ML-r2SCAN+rVV10 with HSE06 band edges gives a W2C (101) (Pbcn)/CaSnO3 (01-12) (R-3) stack, coincidence cell 2 (remark: this method failed a lab check) a Schottky barrier Φn of 0.9 eV.
ML-r2SCAN+rVV10 with HSE06 band edges predicts that a Ni3B (011) (Pnma)/YOF (0001) (R-3m) stack (remark: this method failed a lab check) has a Schottky barrier Φn of 3.0 eV.
ML-r2SCAN+rVV10 with HSE06 band edges gives R-3m PtCoO2(01-12) on Cm AlGa3N4(010) [wurtzite (11-20)] (remark: this method failed a lab check) a Schottky barrier Φn of 1.7 eV.
ML-r2SCAN+rVV10 with HSE06 band edges gives a La (0001) (P63/mmc)/ZrS2 (0001) (P-3m1) stack (remark: this method failed a lab check) a Schottky barrier Φn of 0.2 eV.
ML-r2SCAN+rVV10 with HSE06 band edges gives a TiRe (111) (Pm-3m)/BiOF (001) (P4/nmm) stack (remark: this method failed a lab check) a Schottky barrier Φn of 0.7 eV.
ML-r2SCAN+rVV10 with HSE06 band edges gives a HoS (100) (Fm-3m)/CaCd2P2 (10-11) (P-3m1) stack (remark: this method failed a lab check; 4f levels left out) a Schottky barrier Φn of 0.2 eV.
ML-r2SCAN+rVV10 with HSE06 band edges gives a Co2FeAl (111) (Fm-3m)/ScN (100) (Fm-3m) stack (remark: this method failed a lab check) a Schottky barrier Φn of 0.0 eV.
ML-r2SCAN+rVV10 with HSE06 band edges predicts that an Au (100) (Fm-3m)/Sr3Ti2O7 (001) (I4/mmm) stack (remark: this method failed a lab check) has a Schottky barrier Φn of 1.6 eV.
ML-r2SCAN+rVV10 with HSE06 band edges predicts that a LaZn (110) (Pm-3m)/ZnS (110) (F-43m) stack (remark: this method failed a lab check) has a Schottky barrier Φn of 1.0 eV.
ML-r2SCAN+rVV10 with HSE06 band edges gives a MoC (10-10) (P-6m2)/Te (10-10) (P3121) stack (remark: this method failed a lab check) a Schottky barrier Φn of 0.4 eV.
ML-r2SCAN+rVV10 with HSE06 band edges predicts that an Au (111) (Fm-3m)/SrF2 (111) (Fm-3m) stack (remark: this method failed a lab check) has a Schottky barrier Φn of 4.4 eV.
ML-r2SCAN+rVV10 with HSE06 band edges gives a W (100) (Im-3m)/AlGaAs2 (001) (P-4m2) [zincblende (100)] stack (remark: this method failed a lab check) a Schottky barrier Φn of 0.9 eV.